(10-17)-oriented PF8 surface (R-3) | ML-r2SCAN+rVV10 | ionization energy: 9.84 eV
GaSc3O6 (Cmc2_1), native Sc interstitial (Sc_i) | ML-HSE06 (remark: further charges may be stable) | transition level above valence band (0/-1): 5.00 eV
a-(TiO2)0.958(Y2O3)0.042 | ML-r2SCAN with HSE06's shift (remark: a learned potential made the glass; this method failed a lab check) | predicted Tauc gap: 4.04 eV
Al (Im-3m), dilute Zn solute | ML-r2SCAN | heat of solution from its element: 0.22 eV
ZrGe(010)/Sc2S3(001) interface | ML-r2SCAN+rVV10 with HSE06 band edges (remark: this method failed a lab check) | electron barrier: 0.27 eV
cubic CdSe(110) deposited on ScB2(0001) | ML-r2SCAN+rVV10 (remark: this method failed a lab check) | work of separation: 2.26 J/m²
Ru2Pd3Sn2Sc2Eu2 (Pmma) | ML-r2SCAN | plasma frequency: 2.36 eV
WNi4 on Si(100) | ML-r2SCAN with HSE06 band edges (remark: this method failed a lab check) | electron barrier: 0.55 eV
InAs/In0.625Ga0.375As0.9375P0.0625 heterojunction (substrate: AlSb(001)) | ML-HSE06 + spin-orbit coupling (remark: this method failed a lab check) | hole barrier from the first layer into the second: -0.13 eV
Pd3Hf/a-HfSiO4 | ML-r2SCAN (remark: a learned potential made the glass) | unrelaxed work of separation: 1.08 J/m²
Pmmn TaNi3(100) on P3221 SiO2(10-11), fit 3 | ML-r2SCAN+rVV10 (remark: this method failed a lab check) | work of separation: 2.50 J/m²
VB(101) covered by Cu3Au(111) | ML-r2SCAN+rVV10 (remark: this method failed a lab check) | work of separation: 3.30 J/m²
ordered Hg0.5Zn0.5O (C2/c) | ML-r2SCAN | mean lattice thermal conductivity with one isotope of each element at 300 K by the Boltzmann equation in r2SCAN: 6.1 W/(m K)
Hg0.6875Zn0.3125S0.5Te0.5/AlSb0.75As0.25 heterojunction (substrate: In0.75Al0.25As(110)) | ML-HSE06 + spin-orbit coupling (remark: this method failed a lab check) | electron barrier from the first layer into the second: 1.12 eV
Pbcn BiVO4(001) on R3m InSe(0001) | ML-r2SCAN+rVV10 with HSE06 band edges | valence offset (film less substrate): -2.36 eV
a-Ag44Ge42Te14 (at.%) | ML-r2SCAN+rVV10 (remark: a learned potential made the glass) | Young's modulus: 49.7 GPa
HgPb2B5O10 (P21/m) | ML-HSE06 | electronic permittivity: 3.78
Zr2ScO4N (Cmcm) | ML-HSE06 | predicted band gap: 4.47 eV
Ru3Al5O12 (P-3c1) | ML-r2SCAN | shear modulus: 133 GPa
Ir3Ta/a-Al2O3 | ML-r2SCAN (remark: a learned potential made the glass) | unrelaxed work of separation: 2.04 J/m²
Y2O2Te (P-3m1) | ML-r2SCAN, quasi-harmonic to first order | mean linear thermal expansion at 300 K by r2SCAN: 10.0 10⁻⁶/K
(110)-oriented CdTm surface (Pm-3m) | ML-r2SCAN | surface energy: 1.14 J/m2
Sc5Ga3Sr2 (P-4m2) | ML-r2SCAN | predicted band gap: 0.00 eV
(110)-oriented WIn3O6 surface (Ia-3d) | ML-r2SCAN | surface energy: 0.73 J/m2
CaPt/a-SiO2 | ML-r2SCAN (remark: a learned potential made the glass; this method failed a lab check) | effective work function: 3.05 eV
Pnma Cr3C2(001) on Ima2 Ba2In2O5(100) | ML-r2SCAN+rVV10 with HSE06 band edges (remark: this method failed a lab check) | electron barrier: 0.32 eV
GdKS2 (P31m) | ML-r2SCAN+rVV10 | formation energy: -2.15 eV/atom
Mn4Sr3BeO12 (R-3m) | ML-HSE06, on the structure from r2SCAN | electronic permittivity: 6.44
Sr2GeO4 (Fddd), Mn replacing Ge (Mn_Ge) | ML-HSE06 (remark: further charges may be stable) | transition level above valence band (0/-1): 3.12 eV
CuRa2TeO6 (R-3m) | ML-r2SCAN | shear modulus: 45.2 GPa
FeMo4P (P4/nbm) | ML-r2SCAN | shear modulus: 109 GPa
MgPdRhNi (F-43m) | ML-r2SCAN | formation energy: -0.24 eV/atom